formula  space group  system  theory  migration energy barrier [eV]
MnMgTe2  R3m  V_Mg migration, ion charge: 1, path: the easiest  ML-r2SCAN+rVV10 on a learned potential's paths  0.71
Ti2Ta2Si3  Pmc21  Si migration by the interstitial mechanism, path: the easiest  ML-r2SCAN on a learned potential's paths  1.16
PoSe2  Pbca  V_Se migration, ion charge: -2, path: the easiest  ML-r2SCAN on a learned potential's paths  0.63
ordered Cs0.5Rb1.5BiSb0.25As0.75  P212121  V_Cs migration, ion charge: 2, path: the easiest  ML-r2SCAN on a learned potential's paths  0.49
InTh2N  P63/mmc  N_i diffusion, path: the easiest  ML-r2SCAN on a learned potential's paths  0.90
GaY6Se5  C2/m  V_Se migration, ion charge: -2, path: the easiest  ML-r2SCAN on a learned potential's paths  2.43
magnesium sulfide  F-43m  V_Mg migration, ion charge: 2, path: the easiest  ML-HSE06 on a learned potential's paths  0.83
TiBi8F6  P1  V_Bi migration, ion charge: 1, path: the easiest  ML-r2SCAN on a learned potential's paths  0.52